These calculated values have been blurred a little, so none is exact

BN (P63/mmc), Be migration by the interstitial mechanism, hexagonal, charge +2 | approximate r²SCAN | migration barrier within the (0 0 1) plane 0.61 eV
TiO2 (I41/amd), K migration by the interstitial mechanism, anatase, charge +1 | approximate HSE06 | 3D migration barrier 0.9 eV